Surrogate-model predictions (not first-principles results)

When Pm-3m PdCu3(100) on C2/m Al2O3(100) is calculated with ML-r2SCAN+rVV10 with HSE06 band edges (remark: this method failed a lab check), the electron barrier is 2.50 eV. We ran ML-DFT (r2SCAN) on the (101) surface of VMg7 (space group P4/mmm) and found that its surface energy is 0.92 J/m2.